Machine-learning estimates, not calculations

estimated r²SCAN+rVV10 predicts that the Li(110)–scheelite-type PbWO$_4$(101) interface (remark: this method failed a lab check: a work of adhesion's change between two substrates) has a separation work of 1.25 J/m2.
estimated r²SCAN+rVV10 gives Fd-3m YIr2(111) on P63/mmc NbSe2(0001) an ideal work of separation (W$_{sep}$) of 2.4 J/m2.